{"formula": "amorphous NiFeZr (atomic ratio Ni:Fe:Zr = 76:16:8)", "xc": "ML-r²SCAN", "remark": "a learned potential made the glass; the modulus is about 15% above a fully relaxed glass's", "Young's modulus [GPa]": 129}
{"formula": "amorphous Al–Mg–Si–O (24.2 at.% Al, 12.9 at.% Mg, 4.6 at.% Si and 58.3 at.% O)", "xc": "ML-HSE", "remark": "a learned potential made the glass", "estimated electronic gap counting tail states [eV]": 5.02}
{"formula": "La5AcIr3", "sg": "Cm", "case": "(201)-oriented surface", "xc": "ML-RPBE", "RPBE-calculated adsorption energy E_ads for CO [eV]": -1.40}
{"formula": "Sc4Co", "sg": "Pbcm", "case": "(010)-oriented surface", "xc": "ML-r²SCAN", "workfunction [eV]": 3.09}
{"formula": "ScAlCr2O6", "sg": "R3", "xc": "ML-HSE", "estimated VBM–CBM gap [eV]": 4.65}
{"formula": "amorphous Si–Al–Zr–O–N (17.5 at.% Si, 13.1 at.% Al, 5.8 at.% Zr, 58.5 at.% O and 5.1 at.% N)", "xc": "ML-r2SCAN+rVV10", "remark": "a learned potential made the glass", "Young's modulus [GPa]": 105}
{"formula": "Pt(100)/GaP(100) interface", "xc": "ML-r2SCAN+rVV10", "remark": "this method failed a lab check", "work of separation (WoS) [J/m²]": 3.96}
{"formula": "crystalline Co3Nb on amorphous ZrO2 with 2 O/nm² between them", "xc": "ML-r²SCAN", "remark": "a learned potential made the glass", "unrelaxed W_ad [J/m²]": 3.39}
{"formula": "RbMgAl2P3", "sg": "P6_3mc", "xc": "ML-HSE", "estimated VBM–CBM gap [eV]": 1.96}
{"formula": "KCo4PbBr6Cl8", "sg": "Pbam", "xc": "ML-HSE", "estimated VBM–CBM gap [eV]": 0.00}
{"formula": "Sm3ThN4", "sg": "Pm-3m", "case": "(111)-oriented surface", "xc": "ML-r²SCAN", "specific surface energy [J/m²]": 1.62}
{"formula": "Cu2WO6", "sg": "P6_3/mcm", "case": "(10-11)-oriented surface, from the bulk band edges", "xc": "ML-r²SCAN", "ionization potential (IP) [eV]": 7.24}
{"formula": "amorphous Ga–In–Zn–Sn–O (18.3 at.% Ga, 10.8 at.% In, 10 at.% Zn, 2.5 at.% Sn and 58.5 at.% O)", "xc": "ML-r2SCAN+rVV10", "remark": "a learned potential made the glass", "Young's modulus [GPa]": 108}
{"formula": "In(101)/Si2N2O(110) interface", "xc": "ML-r2SCAN+rVV10", "remark": "this method failed a lab check", "work of separation (WoS) [J/m²]": 1.20}
{"formula": "Mg2NbN3", "sg": "Imm2", "case": "(011)-oriented surface", "xc": "ML-r2SCAN+rVV10", "specific surface energy [J/m²]": 1.73}
{"formula": "MgLaTa4N8", "sg": "Amm2", "xc": "ML-r²SCAN", "estimated VBM–CBM gap [eV]": 0.00}